These calculated values have been blurred a little, so none is exact

{"formula": "4H-SiC", "case": "nearest-neighbor pair of P substituting for Si and a N_C substitution", "xc": "approximate HSE06", "transition level above valence band (+2/0) [eV]": 1.79}
{"formula": "monoclinic HfO2", "sg": "P21/c", "case": "complex of nitrogen replacing an oxygen atom and a vacancy on the oxygen site", "xc": "approximate HSE06", "transition level above valence band (+1/0) [eV]": 4.08}
{"formula": "wurtzite AlN", "case": "Ca-on-Al substitution next to the Zr-on-Al substitution", "xc": "approximate HSE06", "+2/+1 level relative to the VBM [eV]": 0.36}